Values estimated by a neural network for possibly hypothetical materials (not first-principles results).

C14H12NaN4O4 (space group P1) was studied in ML-r²SCAN+rVV10 shifted to the HSE06 gap, where its direct-transition absorption onset at α = 1 × 10⁴ cm⁻¹ equals 3.09 eV.
I5Mo3O10Tc2 (space group C2/c) was studied in ML-r²SCAN+rVV10 shifted to the HSE06 gap, where its direct-transition absorption onset at α = 1 × 10⁴ cm⁻¹ equals 1.34 eV.
Mo3O12Tl2 (space group Pbcn) was studied in ML-r²SCAN shifted to the HSE06 gap, where its direct-transition absorption onset at α = 1 × 10⁴ cm⁻¹ equals 4.38 eV.
B3La2Li3O9 (space group P21/c) was studied in ML-r²SCAN shifted to the HSE06 gap, where its direct-transition absorption onset at α = 1 × 10⁴ cm⁻¹ equals 6.68 eV.
Within ML-r²SCAN+rVV10 shifted to the HSE06 gap, As2BaSe4 (space group Cc) is found to have a direct-transition absorption onset at α = 1 × 10⁴ cm⁻¹ of 2.12 eV.
Within ML-r²SCAN+rVV10 shifted to the HSE06 gap, Br21Dy3Ge3Rb3Si (space group P312) is found to have a direct-transition absorption onset at α = 1 × 10⁴ cm⁻¹ of 1.80 eV.
Within ML-r²SCAN+rVV10 shifted to the HSE06 gap, S10Se7 (space group R32) is found to have a direct-transition absorption onset at α = 1 × 10⁴ cm⁻¹ of 2.53 eV.
Within ML-r²SCAN+rVV10 shifted to the HSE06 gap, AsSbSe3 (space group C2) is found to have a direct-transition absorption onset at α = 1 × 10⁴ cm⁻¹ of 1.57 eV.